Please note that all values here are machine-learned estimates of the indicated method's results, not actual calculations or measurements. Some random noise has been added.

With ML-predicted r2SCAN, the interfacial dopant segregation energy for one O atom in an interstitial position where amorphous HfTiO4 meets Si(001) (remark: an idealized interface; a learned potential made the glass) is about -0.2 eV.
Note on a single S interstitial at the plane of contact between amorphous Dy0.6Hf0.4O1.7 and SiGe3(001) (remark: an idealized interface; a learned potential made the glass): dopant segregation energy (positive if the dopant prefers the semiconductor interior to every interface site) with ML-predicted r2SCAN is -2.5 eV.
The ML-predicted r2SCAN bulk-to-interface segregation energy for the B_Ge substitutional defect at the buried interface of Fe-covered Ge(110) (remark: an idealized interface) is about -1.40 eV.
ML-predicted r2SCAN | interstitial vanadium at the junction of TiNiGa and Ge(110) (remark: an idealized interface) | segregation energy per atom (most stable interface position minus a position inside the semiconductor) | -3.1 eV
Density functional theory with ML-predicted r2SCAN puts the interface segregation energy (lowest-energy interface site minus semiconductor bulk site) for a single H interstitial at the ScGe/Si(001) interface (remark: an idealized interface) at about -1.5 eV.
If you need the dopant segregation energy (best interface site relative to the semiconductor interior, negative if the interface is preferred) for one Fe atom in an interstitial position at the interface of Si(001) with an overlayer of amorphous Ta0.9Nb0.1O2.5 (remark: an idealized interface; a learned potential made the glass), ML-predicted r2SCAN gives about -0.1 eV.
